ML-r2SCAN gives Y3Ga3Al2 (space group P-62m) a L* (CIELAB colour) of 78.5.

ML-r2SCAN predicts that BaAl$_{12}$Ag$_8$Sn (space group Pnn2) has a L* (CIELAB colour) of 86.4.

ML-r2SCAN+rVV10 gives ScSiSe (space group P4/nmm) a L* (CIELAB colour) of 68.9.

ML-r2SCAN predicts that NiPdZn$_2$ (space group P-3m1) has a L* (CIELAB colour) of 79.9.

ML-r2SCAN gives V$_3$SbC (space group Pbam) a L* (CIELAB colour) of 77.2.

ML-r2SCAN gives Y$_3$Fe$_7$Rh$_2$Au$_2$ (space group R-3) a L* (CIELAB colour) of 79.4.

ML-r2SCAN predicts that PrNpPO (space group P4/nmm) has a L* (CIELAB colour) of 61.4.

ML-r2SCAN gives Ru2CeSi (space group Fm-3m) a L* (CIELAB colour) of 77.1.

ML-r2SCAN predicts that Mg$_2$Ni$_3$Cu (space group P6$_3$/mmc) has a L* (CIELAB colour) of 81.6.

ML-r2SCAN predicts that Ti$_6$NBi (space group R-3m) has a L* (CIELAB colour) of 79.0.

ML-r2SCAN predicts that CaAlZnGa (space group Ibca) has a L* (CIELAB colour) of 83.6.

ML-r2SCAN predicts that Hf2ZrIn (space group I4/mmm) has a L* (CIELAB colour) of 78.9.

ML-r2SCAN gives HfTaPd (space group Amm2) a L* (CIELAB colour) of 80.3.

ML-r2SCAN predicts that La$_3$CoPt$_2$Ga$_3$ (space group P-62m) has a L* (CIELAB colour) of 77.3.

ML-r2SCAN predicts that Hf$_3$SnC$_2$ (space group P6$_3$/mmc) has a L* (CIELAB colour) of 76.3.

ML-r2SCAN predicts that Nb$_2$V$_3$Ga (space group P6$_3$/mmc) has a L* (CIELAB colour) of 81.0.

ML-r2SCAN gives Y$_2$Pd$_2$Rh$_4$N (space group I4/mmm) a L* (CIELAB colour) of 77.4.

ML-r2SCAN predicts that Sc10Ge3As3 (space group P-62m) has a L* (CIELAB colour) of 72.7.

ML-r2SCAN gives Y$_5$Ir$_4$Bi (space group P4/mmm) a L* (CIELAB colour) of 77.4.

ML-r2SCAN gives YOs$_4$Ga$_2$Al (space group R-3m) a L* (CIELAB colour) of 76.7.

ML-r2SCAN gives VZnRu2 (space group I-4m2) a L* (CIELAB colour) of 84.3.

ML-r2SCAN predicts that Sc$_2$TiPd$_2$ (space group P4/mbm) has a L* (CIELAB colour) of 77.0.

ML-r2SCAN predicts that Mg$_4$Ag$_3$Ge$_2$Au$_8$ (space group Pmmm) has a L* (CIELAB colour) of 88.5.

ML-r2SCAN predicts that VTi$_6$ (space group I4/mmm) has a L* (CIELAB colour) of 75.7.

ML-r2SCAN predicts that Sc4Cu2AgGa (space group R-3m) has a L* (CIELAB colour) of 70.2.

ML-r2SCAN+rVV10 predicts that La$_3$SnN (space group P6$_3$/mmc) has a L* (CIELAB colour) of 69.7.

ML-r2SCAN predicts that Ba$_2$Si$_3$ (space group R-3m) has a L* (CIELAB colour) of 65.8.

ML-r2SCAN gives Y$_3$GaIr$_2$PdZn$_2$ (space group Amm2) a L* (CIELAB colour) of 78.0.

ML-r2SCAN predicts that Mg$_2$AuRu$_3$Ge$_4$ (space group P-4m2) has a L* (CIELAB colour) of 74.2.

ML-r2SCAN gives Mn$_{15}$V$_3$Zn$_3$Os$_4$Pd$_6$ (space group Amm2) a L* (CIELAB colour) of 79.9.

ML-r2SCAN gives Ti$_3$Al$_3$Fe$_8$Ge$_{10}$As$_3$Pd$_3$ (space group P1) a L* (CIELAB colour) of 76.6.

ML-r2SCAN+rVV10 gives Rb$_4$Sr$_8$Ca$_{12}$Zn$_3$Rh$_3$ (space group P4mm) a L* (CIELAB colour) of 83.1.